Approximate values: calculated results with some random noise added.

Within approximate r²SCAN, the E(d = 4.17 Å) − E(nearest pair) for q = +2 (lowest found) for the Si<sub>Al</sub>–Si<sub>Al</sub> center in θ-aluminum oxide (C2/m) comes to -0.20 eV.
According to approximate r²SCAN, the E(d = 4.37 Å) − E(nearest pair) for q = +1 (lowest found) for Ga on Al's site next to S on N's site in wurtzite AlN (P63mc) equals about -0.03 eV.
Result for the Sb<sub>Sn</sub>–F<sub>O</sub> center in tetragonal rutile tin dioxide, approximate r²SCAN level, E(d = 4.26 Å) − E(nearest pair) for q = +2 (lowest found): about -0.5 eV.
For the N<sub>O</sub>–Ge<sub>Al</sub> center in α-aluminum oxide, we find the approximate r²SCAN E(d = 3.43 Å) − E(nearest pair) for q = 0 (lowest found) to be 0.94 eV.
The approximate r²SCAN E(d = 5.92 Å) − E(nearest pair) for q = 0 (lowest found) for the Zn<sub>Ga</sub>–Si<sub>Ga</sub> center in CuAu-I ordered InGaAs<sub>2</sub> (P-4m2, ordered alloy structure) is 0.0 eV.
The E(d = 2.95 Å) − E(nearest pair) for q = +1 (lowest found) obtained with approximate r²SCAN for the N<sub>C</sub>–Ge<sub>C</sub> center in carbon (Fd-3m) is about 0.9 eV.
